Estimated by a model fitted to DFT

[ML-HSE06] theta-alumina, S–N defect pair (S_O–N_O) (remark: shallow levels aren't counted): charge-state transition level (4+/3+) referenced to the VBM = 0.01 eV